At the ML-r2SCAN with HSE06 band edges level, Nb_Zr in ZnZrN₂ (P3m1, trigonal) (remark: further charges may be stable) shows a (0/-1) thermodynamic transition level above the valence band edge of 2.66 eV. According to ML-DFT (r2SCAN), GaPt₄Zn₃ (P4/mmm, tetragonal) has a formation energy of -0.63 eV per atom. According to ML-hybrid DFT (HSE06), GdAl₂₂O₃₄ (P-1, triclinic) has an electronic contribution to the dielectric constant of 3.17. At the ML-DFT (r2SCAN) level, Al₂In₃GaAs₆ (P1, triclinic) (remark: without LO-TO splitting) shows a maximum zone-center phonon frequency (no LO-TO splitting) of 349 cm^-1. At the ML-RPBE level, a (100) slab of BiNi₂O₂(AsO₄) (Cmcm, orthorhombic) shows an adsorption energy of atomic sulfur at the GGA-RPBE level of 0.77 eV. According to ML-DFT (r2SCAN), Ti₃VC₄ (Cmmm, orthorhombic) has a bulk modulus of 280 GPa. According to ML-DFT (r2SCAN), one tantalum and one calcium atom with their lattice sites swapped in CaTa₂O₆ (P-31m, trigonal) (charge: 0) has an energy required to interchange two atoms on nearby lattice sites of 4.17 eV. At the ML-DFT (r2SCAN) level, Be₃Co deposited on a-SiO₂ (remark: a learned potential made the glass) shows a work of adhesion Wad for rigid separation of 2.03 J/m2. According to ML-DFT (r2SCAN), Ti₂WZn (Fm-3m, cubic) has a shear modulus G of 55 GPa. According to ML-r2SCAN with HSE06 band edges, V_O in AsNb₃O₉ (C2/m, monoclinic) (remark: further charges may be stable) has a (+1/0) thermodynamic transition level above the valence band edge of 3.18 eV. At the ML-r2SCAN+rVV10 level, C₆H₈Cl₂N₄S₂ (P2₁/c, monoclinic) shows an effective mass of electrons of 4.1 m0. According to ML-DFT (r2SCAN), Y₂ScAs₃ (P-3m1, trigonal) has a shear modulus G of 58 GPa. According to ML-B3LYP, Hg4Ge3Te4Se3 (P21) has a static εr of 20.0. At the ML-DFT (r2SCAN) level, an In₃Si₄Sb₂Te₈AuSe₂(001) slab (P-4m2, tetragonal) shows an IP of 5.16 eV. According to ML-DFT (r2SCAN), a NbFe₂Pt₆(10-11) slab (P321, trigonal) has a vacuum work function of 4.85 eV. At the ML-HSE06 + spin-orbit coupling level, In0.75Al0.1875Ga0.0625As/Cd0.0625Mg0.9375Se on InAs(001) (remark: this method failed a lab check) shows a conduction band offset ΔEc (positive if lower in the first layer) of 0.98 eV.